Machine-learning estimates, not calculations

Crystal & Space group & Case & Functional & Result \\
\hline
B4 ZnO & - & pair made of a P dopant on an O site and an interstitial Na atom & estimated HSE & binding energy E$_{b}$ (P$_\text{O}^{3+}$ + Na$_\text{i}^{1+}$ -> (P$_\text{O}$-Na$_\text{i}$)$^{4+}$, positive if bound) -0.7 eV \\
α-Al2O3 & R-3c & C on Al's site next to interstitial C & ML-predicted HSE & binding energy E$_{b}$ (neutral defects, positive if bound) 4.63 eV \\
wurtzite GaN & - & pair made of a C dopant on a N site and a Ga-on-N antisite defect & ML-estimated HSE & binding energy E$_{b}$ (Fermi energy at mid-gap, positive if bound) 1.57 eV \\
zinc-blende ZnS & #216 & pair made of an Al dopant on a Zn site and a P dopant on a Zn site & ML-estimated HSE & binding energy E$_{b}$ (Al$_\text{Zn}^{1+}$ + P$_\text{Zn}^{1-}$ -> (Al$_\text{Zn}$-P$_\text{Zn}$)$^{0}$, positive if bound) 0.69 eV \\
wurtzite AlN & - & pair made of an As dopant on a N site and an In dopant on an Al site & ML-estimated HSE & binding energy E$_{b}$ (As$_\text{N}^{1+}$ + In$_\text{Al}^{0}$ -> (As$_\text{N}$-In$_\text{Al}$)$^{1+}$, positive if bound) 0.05 eV \\
4H-SiC & P63mc & C on Si's site next to interstitial vanadium (V, which isn't a vacancy) & ML-estimated HSE & binding energy E$_{b}$ (C$_\text{Si}^{0}$ + vanadium$_\text{i}^{1-}$ -> (C$_\text{Si}$-vanadium$_\text{i}$)$^{1-}$, positive if bound) 1.8 eV \\
h-BN & #194 & pair made of an Al dopant on a B site and a Ta dopant on a B site & ML-estimated HSE & binding energy E$_{b}$ (Al$_\text{B}^{0}$ + Ta$_\text{B}^{0}$ -> (Al$_\text{B}$-Ta$_\text{B}$)$^{0}$, positive if bound) 0.7 eV \\
diamond cubic Si & #227 & pair made of a substitutional Pd impurity and a substitutional S impurity & ML-estimated HSE & binding energy E$_{b}$ (neutral defects, positive if bound) 1.77 eV \\
tungstenite (WS$_{2}$) & #194 & pair made of a Mg dopant on a W site and a W monovacancy & estimated HSE & binding energy E$_{b}$ (Fermi energy at the valence band edge, positive if bound) 2.05 eV \\
zinc-blende Si$_{0.5}$Ge$_{0.5}$ & #216 & pair made of an interstitial K atom and an interstitial Li atom, an ordered alloy & ML-predicted HSE & binding energy E$_{b}$ (K$_\text{i}^{1+}$ + Li$_\text{i}^{1+}$ -> (K$_\text{i}$-Li$_\text{i}$)$^{2+}$, positive if bound) -0.21 eV \\
zinc-blende AlAs & #216 & pair made of a Te dopant on an As site and a Zr dopant on an Al site & surrogate HSE & binding energy E$_{b}$ (Te$_\text{As}^{1+}$ + Zr$_\text{Al}^{1-}$ -> (Te$_\text{As}$-Zr$_\text{Al}$)$^{0}$, positive if bound) 0.8 eV \\
HfZrO4 & Pc & Cd on Zr's site next to Sr on Hf's site, an ordered alloy & ML-estimated HSE & binding energy E$_{b}$ (Cd$_\text{Zr}^{1-}$ + Sr$_\text{Hf}^{0}$ -> (Cd$_\text{Zr}$-Sr$_\text{Hf}$)$^{1-}$, positive if bound) 0.82 eV \\
2H-MoS2 & P63/mmc & interstitial H next to interstitial Mo & estimated HSE & binding energy E$_{b}$ (Fermi energy at mid-gap, positive if bound) 1.4 eV \\
tetragonal SrTiO$_{3}$ & #140 & pair made of a Ga dopant on an O site and a P dopant on a Ti site & ML-predicted HSE & binding energy E$_{b}$ (Fermi energy at the conduction band edge, positive if bound) 0.72 eV \\
cubic MgO & #225 & pair made of a Ca dopant on a Mg site and a Ga dopant on an O site & estimated HSE & binding energy E$_{b}$ (Fermi energy at mid-gap, positive if bound) 0.21 eV \\
HfSiO4 & I41/amd & C on Hf's site next to interstitial Cu & estimated HSE & binding energy E$_{b}$ (C$_\text{Hf}^{0}$ + Cu$_\text{i}^{1+}$ -> (C$_\text{Hf}$-Cu$_\text{i}$)$^{1+}$, positive if bound) 2.15 eV \\
cubic Y2O3 & Ia-3 & Hf on Y's site next to interstitial N & surrogate HSE & binding energy E$_{b}$ (Hf$_\text{Y}^{1+}$ + N$_\text{i}^{0}$ -> (Hf$_\text{Y}$-N$_\text{i}$)$^{1+}$, positive if bound) 0.29 eV \\
diamond (C) & - & pair made of a substitutional Cu impurity and a substitutional P impurity & ML-HSE & binding energy E$_{b}$ (Cu$_\text{C}^{0}$ + P$_\text{C}^{1+}$ -> (Cu$_\text{C}$-P$_\text{C}$)$^{1+}$, positive if bound) 0.73 eV \\
wurtzite BeO & - & pair made of a C dopant on a Be site and a Cl dopant on an O site & surrogate HSE & binding energy E$_{b}$ (neutral defects, positive if bound) 3.79 eV \\
monoclinic ZrO2 & P21/c & Sc on Zr's site next to W on Zr's site & ML-estimated HSE & binding energy E$_{b}$ (Sc$_\text{Zr}^{1-}$ + W$_\text{Zr}^{1-}$ -> (Sc$_\text{Zr}$-W$_\text{Zr}$)$^{2-}$, positive if bound) -0.13 eV \\
α-quartz SiO$_{2}$ & - & pair made of an O monovacancy and an interstitial Na atom & ML-HSE & binding energy E$_{b}$ (V$_\text{O}^{2+}$ + Na$_\text{i}^{1+}$ -> (V$_\text{O}$-Na$_\text{i}$)$^{3+}$, positive if bound) -1.63 eV \\
HfO2 & Pca21 & Se on O's site next to interstitial Li & ML-HSE & binding energy E$_{b}$ (Se$_\text{O}^{2-}$ + Li$_\text{i}^{1-}$ -> (Se$_\text{O}$-Li$_\text{i}$)$^{3-}$, positive if bound) 0.63 eV \\
monoclinic Ga$_{2}$O$_{3}$ & - & pair made of a Fe dopant on a Ga site and a Fe dopant on a Ga site & ML-predicted HSE & binding energy E$_{b}$ (Fe$_\text{Ga}^{0}$ + Fe$_\text{Ga}^{1+}$ -> (Fe$_\text{Ga}$-Fe$_\text{Ga}$)$^{1+}$, positive if bound) 0.13 eV \\
alpha-quartz GeO$_{2}$ & - & pair made of an Y dopant on a Ge site and an interstitial Ni atom & estimated HSE & binding energy E$_{b}$ (Y$_\text{Ge}^{1-}$ + Ni$_\text{i}^{1+}$ -> (Y$_\text{Ge}$-Ni$_\text{i}$)$^{0}$, positive if bound) 1.34 eV \\